Within ML-r²SCAN, the MgEr/Ge(100) contact is found to have a specific interfacial energy of -1.67 J/m^2. amorphous Si26.5Al10.8O49.5N13.2 was studied in ML-r²SCAN (remark: a learned potential made the glass), where its energy of formation equals -2.50 eV per atom. LiAlO2Se6 (P-31c) was studied in ML-r²SCAN, where its B_0 equals 25.4 GPa. Within ML-r²SCAN, ZrTa3Al6Si3C2 (P212121) is found to have an estimated energy band gap of 0.00 eV. Within ML-r2SCAN with HSE06 band edges, La substituting for Sr in strontium yttrium oxide (Cmcm) (remark: further charges may be stable) is found to have a transition level ε(+1/0) measured from the VBM of 4.61 eV. Pb4La2O7 (P-42m) was studied in ML-HSE06, where its estimated energy band gap equals 2.65 eV. Within ML-r²SCAN, a (211) slab of barium cadmium uranium oxide Ba2CdUO6 (Fm-3m) is found to have an ionization potential (IP) of 4.93 eV. PbHfO3/AgTa0.5Nb0.5O3 on Sr0.5Pb0.5Zr0.25Ti0.75O3(001) was studied in an ML model of a dielectric-dependent hybrid with spin–orbit coupling (remark: this method failed a lab check), where its valence band lineup (PbHfO3 measured from AgTa0.5Nb0.5O3) equals 0.16 eV.